Estimated by a model fitted to DFT

Crystal  Symmetry  Case  Method  Result
diamond cubic Si  Fd-3m  Se on Si's site next to interstitial Fe  ML-estimated HSE06 hybrid DFT  complex binding energy (neutral pair from neutral constituents, positive means attraction) 0.57 eV
3C-SiC  F-43m  As on C's site next to a vacancy of Si  ML-HSE06 hybrid DFT  complex binding energy ($\mathrm{As_{C}}^{•}$ + $\mathrm{v_{Si}}$′ ⇌ ($\mathrm{As_{C}}$–$\mathrm{v_{Si}}$)$^{×}$, positive means attraction) 3.09 eV
wurtzite GaN  P63mc  I on N's site next to a vacancy of Ga  ML-predicted HSE06 hybrid DFT  complex binding energy (Fermi energy at the valence band edge, positive means attraction) 2.78 eV
α-SnO  -  Mg-C pair ($\mathrm{Mg_{Sn}}$–$\mathrm{C_{O}}$)  ML-HSE06 hybrid DFT  complex binding energy ($\mathrm{C_{O}}^{••••}$ + $\mathrm{Mg_{Sn}}^{×}$ ⇌ ($\mathrm{C_{O}}$–$\mathrm{Mg_{Sn}}$)$^{••••}$, positive means attraction) 2.15 eV
cubic Sc$_{2}$O$_{3}$  Ia-3  Cd-Cd pair ($\mathrm{Cd_{Sc}}$–$\mathrm{Cd_{Sc}}$)  surrogate HSE06 hybrid DFT  complex binding energy ($\mathrm{Cd_{Sc}}$′ + $\mathrm{Cd_{Sc}}$′ ⇌ ($\mathrm{Cd_{Sc}}$–$\mathrm{Cd_{Sc}}$)′′, positive means attraction) -0.21 eV
ordered Hf$_{0.5}$Zr$_{0.5}$O$_{2}$  Pc  Hf-Ca pair ($\mathrm{Hf_{Zr}}$–$\mathrm{Ca_{Hf}}$), ordered alloy  estimated HSE06 hybrid DFT  complex binding energy ($\mathrm{Ca_{Hf}}^{×}$ + $\mathrm{Hf_{Zr}}^{×}$ ⇌ ($\mathrm{Ca_{Hf}}$–$\mathrm{Hf_{Zr}}$)$^{×}$, positive means attraction) 0.13 eV
hexagonal BN  -  Ga-C pair ($\mathrm{Ga_{B}}$–$\mathrm{C_{B}}$)  ML-estimated HSE06 hybrid DFT  complex binding energy (Fermi energy at mid-gap, positive means attraction) 0.42 eV
zinc-blende GaSb  F-43m  In on Ga's site next to interstitial N  ML-predicted HSE06 hybrid DFT  complex binding energy ($\mathrm{In_{Ga}}^{×}$ + $\mathrm{N_{i}}$′ ⇌ ($\mathrm{In_{Ga}}$–$\mathrm{N_{i}}$)′, positive means attraction) 0.07 eV
ceria (CeO$_{2}$)  -  Mn-C pair ($\mathrm{Mn_{i}}$–$\mathrm{C_{O}}$)  ML-estimated HSE06 hybrid DFT  complex binding energy ($\mathrm{C_{O}}^{••}$ + $\mathrm{Mn_{i}}^{•}$ ⇌ ($\mathrm{C_{O}}$–$\mathrm{Mn_{i}}$)$^{•••}$, positive means attraction) 1.43 eV
zinc-blende InP  F-43m  Li-B pair ($\mathrm{Li_{In}}$–$\mathrm{B_{In}}$)  ML-predicted HSE06 hybrid DFT  complex binding energy ($\mathrm{B_{In}}^{×}$ + $\mathrm{Li_{In}}$′ ⇌ ($\mathrm{B_{In}}$–$\mathrm{Li_{In}}$)′, positive means attraction) 0.14 eV
tetragonal rutile SnO$_{2}$  -  S-Cl pair ($\mathrm{S_{O}}$–$\mathrm{Cl_{O}}$)  ML-predicted HSE06 hybrid DFT  complex binding energy (Fermi energy at the conduction band edge, positive means attraction) 0.24 eV
beta-Si$_{3}$N$_{4}$  -  Cd-C pair ($\mathrm{Cd_{Si}}$–$\mathrm{C_{Si}}$)  ML-predicted HSE06 hybrid DFT  complex binding energy (Fermi energy at mid-gap, positive means attraction) 0.75 eV
α-Al$_{2}$O$_{3}$  R-3c  H-Y pair ($\mathrm{H_{i}}$–$\mathrm{Y_{Al}}$)  ML-HSE06 hybrid DFT  complex binding energy ($\mathrm{Y_{Al}}^{×}$ + $\mathrm{H_{i}}^{•}$ ⇌ ($\mathrm{Y_{Al}}$–$\mathrm{H_{i}}$)$^{•}$, positive means attraction) 0.31 eV
baddeleyite-type HfO$_{2}$  -  Ni-Li pair ($\mathrm{Ni_{i}}$–$\mathrm{Li_{Hf}}$)  ML-predicted HSE06 hybrid DFT  complex binding energy ($\mathrm{Li_{Hf}}$′ + $\mathrm{Ni_{i}}^{••}$ ⇌ ($\mathrm{Li_{Hf}}$–$\mathrm{Ni_{i}}$)$^{•}$, positive means attraction) 2.47 eV
2H-MoS2  P63/mmc  Ti on Mo's site next to interstitial Fe  ML-HSE06 hybrid DFT  complex binding energy (neutral pair from neutral constituents, positive means attraction) 2.76 eV
zinc-blende Si$_{0.5}$Ge$_{0.5}$  -  Se-As pair ($\mathrm{Se_{Ge}}$–$\mathrm{As_{Si}}$), ordered alloy  ML-predicted HSE06 hybrid DFT  complex binding energy ($\mathrm{As_{Si}}^{•}$ + $\mathrm{Se_{Ge}}^{×}$ + e⁻ ⇌ ($\mathrm{As_{Si}}$–$\mathrm{Se_{Ge}}$)$^{×}$, positive means attraction) 0.94 eV
alpha-quartz SiO$_{2}$  P3$_{2}$21  Li-Hf pair ($\mathrm{Li_{Si}}$–$\mathrm{Hf_{Si}}$)  estimated HSE06 hybrid DFT  complex binding energy (neutral pair from neutral constituents, positive means attraction) 1.72 eV
rutile TiO$_{2}$  P4$_{2}$/mnm  Zn-Al pair ($\mathrm{Zn_{Ti}}$–$\mathrm{Al_{Ti}}$)  ML-estimated HSE06 hybrid DFT  complex binding energy ($\mathrm{Al_{Ti}}^{×}$ + $\mathrm{Zn_{Ti}}^{×}$ ⇌ ($\mathrm{Al_{Ti}}$–$\mathrm{Zn_{Ti}}$)$^{×}$, positive means attraction) 0.61 eV
m-ZrO$_{2}$  -  Ti-Li pair ($\mathrm{Ti_{Zr}}$–$\mathrm{Li_{Zr}}$)  ML-HSE06 hybrid DFT  complex binding energy ($\mathrm{Li_{Zr}}$′ + $\mathrm{Ti_{Zr}}^{×}$ ⇌ ($\mathrm{Li_{Zr}}$–$\mathrm{Ti_{Zr}}$)′, positive means attraction) 0.42 eV
wurtzite AlN  P63mc  Ag on Al's site next to In on Al's site  estimated HSE06 hybrid DFT  complex binding energy (neutral pair from neutral constituents, positive means attraction) 0.06 eV
2H-WS2  P63/mmc  Ba on W's site next to I on S's site  estimated HSE06 hybrid DFT  complex binding energy ($\mathrm{Ba_{W}}^{×}$ + $\mathrm{I_{S}}^{•}$ ⇌ ($\mathrm{Ba_{W}}$–$\mathrm{I_{S}}$)$^{•}$, positive means attraction) 0.59 eV
rhombohedral LaAlO$_{3}$  R-3c  In-As pair ($\mathrm{In_{La}}$–$\mathrm{As_{La}}$)  ML-estimated HSE06 hybrid DFT  complex binding energy (neutral pair from neutral constituents, positive means attraction) 0.2 eV
C  Fd-3m  N-B pair ($\mathrm{N_{i}}$–$\mathrm{B_{C}}$)  ML-estimated HSE06 hybrid DFT  complex binding energy ($\mathrm{B_{C}}$′ + $\mathrm{N_{i}}^{•}$ + h⁺ ⇌ ($\mathrm{B_{C}}$–$\mathrm{N_{i}}$)$^{•}$, positive means attraction) 2.15 eV
zinc-blende BAs  -  Ca-Ba pair ($\mathrm{Ca_{B}}$–$\mathrm{Ba_{B}}$)  estimated HSE06 hybrid DFT  complex binding energy ($\mathrm{Ba_{B}}^{×}$ + $\mathrm{Ca_{B}}$′ ⇌ ($\mathrm{Ba_{B}}$–$\mathrm{Ca_{B}}$)′, positive means attraction) 0.44 eV
hexagonal La$_{2}$O$_{3}$  -  Co-Y pair ($\mathrm{Co_{i}}$–$\mathrm{Y_{La}}$)  surrogate HSE06 hybrid DFT  complex binding energy (Fermi energy at mid-gap, positive means attraction) 0.23 eV
monoclinic Ga$_{2}$O$_{3}$  -  Sn-C pair ($\mathrm{Sn_{Ga}}$–$\mathrm{C_{Ga}}$)  surrogate HSE06 hybrid DFT  complex binding energy ($\mathrm{C_{Ga}}^{••}$ + $\mathrm{Sn_{Ga}}^{•}$ ⇌ ($\mathrm{C_{Ga}}$–$\mathrm{Sn_{Ga}}$)$^{•••}$, positive means attraction) -0.52 eV
cubic Y$_{2}$O$_{3}$  Ia-3  Mg-C pair ($\mathrm{Mg_{Y}}$–$\mathrm{C_{O}}$)  ML-estimated HSE06 hybrid DFT  complex binding energy (Fermi energy at mid-gap, positive means attraction) 2.44 eV
zinc-blende ZnS  F-43m  Hf-Hf pair ($\mathrm{Hf_{Zn}}$–$\mathrm{Hf_{Zn}}$)  ML-predicted HSE06 hybrid DFT  complex binding energy ($\mathrm{Hf_{Zn}}^{•}$ + $\mathrm{Hf_{Zn}}^{•}$ ⇌ ($\mathrm{Hf_{Zn}}$–$\mathrm{Hf_{Zn}}$)$^{••}$, positive means attraction) 0.46 eV
InGaZnO4  P2/m  B on Zn's site next to N on O's site, an ordered alloy  surrogate HSE06 hybrid DFT  complex binding energy (neutral pair from neutral constituents, positive means attraction) 1.76 eV
sinoite (Si$_{2}$N$_{2}$O)  -  Y-N pair ($\mathrm{Y_{Si}}$–$\mathrm{N_{O}}$)  ML-predicted HSE06 hybrid DFT  complex binding energy (Fermi energy at the conduction band edge, positive means attraction) -1.3 eV
cuprite Cu$_{2}$O  -  La-Al pair ($\mathrm{La_{Cu}}$–$\mathrm{Al_{Cu}}$)  surrogate HSE06 hybrid DFT  complex binding energy (Fermi energy at the conduction band edge, positive means attraction) -0.98 eV
tetragonal SrTiO$_{3}$  -  vacancy-Hf pair ($\mathrm{v_{Sr}}$–$\mathrm{Hf_{Ti}}$)  ML-estimated HSE06 hybrid DFT  complex binding energy (Fermi level at the host's own trapped hole's level, positive means attraction) 0.21 eV